Values estimated by a neural network (not simulated directly).

- Ca2ZnTe3 (P-3m1), at 300 K: ML-r²SCAN isotopically pure lattice thermal conductivity 1.10 W/(m K)
- amorphous (La₂O₃)₀.₅₈₇(SnO₂)₀.₄₁₃: ML-r2SCAN with HSE06's shift (remark: a learned potential made the glass; this method failed a lab check) estimated Tauc gap 4.23 eV